Properties predicted by machine learning for materials that may not exist

At the ML-DFT (r2SCAN) level, trigonal Ti5Co9Pt3W in P-3m1 shows a density of states at the Fermi energy of 0.428 per eV per atom.
At the ML-r2SCAN+rVV10 level, orthorhombic Sr2V9C12 in C2221 shows a Young's modulus E of 257 GPa.
At the ML-DFT (r2SCAN) level, monoclinic Ni2MoO4(SeO3) in P21 (at a temperature of 300 K) shows a median group speed of heat-conducting phonon modes of 2.64 km/s.
According to ML-DFT (r2SCAN), monoclinic Ba2TiVCuAgO8 in P21 has a C13 of 60 GPa.
At the ML-DFT (r2SCAN) level, BaLa2N2O2 in I4/mmm shows an average elastic wave velocity v_m of 3.07 km/s.
At the ML-DFT (r2SCAN) level, an orthorhombic Ac2RhN3(001) slab in Immm shows a direction-averaged surface stress (tensile positive) of 2.45 N/m.
According to ML-r2SCAN+rVV10, orthorhombic Ba2GeSbSe5 in Cmc21 has a reflectivity at 550 nm of 29.6 %.
At the ML-r2SCAN+U level, monoclinic Ba3ThPb2O9 in C2 shows a high-frequency edge of the phonon DOS of 708 1/cm.